crystal & symmetry & method & incompressibility [GPa] \\
\hline
BaCaMgZnAs4O14 & Fmm2 & ML-DFT-r2SCAN & 81 \\
LaPdPtAl & P-6m2 & ML-DFT-PBEsol & 109 \\